Surrogate-model predictions

Fm-3m Ag(110) on Pm-3m TaIr3(100) / ML-estimated r2SCAN+rVV10 / ideal work of separation 3.58 J/m2
Cu15Si4 (100) [I-43d]/BaSe (100) [Fm-3m] / ML-estimated r2SCAN+rVV10 (remark: this method failed a lab check: work of separation) / ideal work of separation 0.98 J/m2
TiS3 (001) [P2_1/m]/AlSb (110) [F-43m] / ML-estimated r2SCAN+rVV10 / ideal work of separation 0.39 J/m2
P63/mmc Co(10-10) on Pnna BiNbO4(100) / ML-estimated r2SCAN+rVV10 (remark: this method failed a lab check: work of separation) / ideal work of separation 1.63 J/m2
TaSi2 (10-10) [P6_422]/Ti3B4 (001) [Immm] / ML-estimated r2SCAN+rVV10 / ideal work of separation 3.73 J/m2
TiRu (111) [Pm-3m]/Sr2Sn (100) [Pnma] / ML-estimated r2SCAN+rVV10 (remark: this method failed a lab check: work of separation) / ideal work of separation 2.08 J/m2
P63/mmc Ti(0001) on I4/mcm AgAuF4(112) / ML-estimated r2SCAN+rVV10 (remark: this method failed a lab check: work of separation) / ideal work of separation 6.93 J/m2
Mo3Ga (100) [Pm-3n]/CdBr2 (0001) [P6_3mc] [4H polytype] / ML-estimated r2SCAN+rVV10 (remark: this method failed a lab check: work of separation) / ideal work of separation 0.63 J/m2